# Values estimated by a neural network for known or invented materials (not first-principles results)

According to ML-r2SCAN meta-GGA, Li2Na2GeS4 (space group C222) has an ε_elec from r2SCAN of 3.93.
At the ML-r2SCAN and r2SCAN+rVV10 level, RaCaSb4F24 (space group P-1) shows an ε(0) of 5.20.
According to ML-r2SCAN meta-GGA, amorphous Si89Ga11 oxide (remark: a learned potential made the glass) has a total dielectric constant (electronic + ionic) of 4.16.
According to an ML model of a dielectric-dependent hybrid + SOC, the BaZr0.75Ti0.25O3/PbTiO3 heterojunction, pseudomorphic on CaTiO3(001) (remark: this method failed a lab check) has a conduction-band edge of PbTiO3 above that of BaZr0.75Ti0.25O3 of -0.61 eV.
At the ML-r2SCAN meta-GGA level, BaCaSn2Sb4 (space group Cmme) shows a plasma frequency of 2.12 eV.
At the ML-HSE06 hybrid DFT level, the (010) surface of Mg2CdSe3 (space group Cc) (from the bulk band edges) shows a valence band maximum below the vacuum level of 6.77 eV.
At the ML-r2SCAN meta-GGA level, Li3Nb7O19 (space group P63/m) shows a CBM effective mass of 1.01 m0.
According to ML-HSE06 hybrid DFT, a vacancy on the antimony sublattice in Mg3Sb2 (space group P42/nmc) (remark: further charges may be stable) has an acceptor level (0/-1) above Ev of 1.35 eV.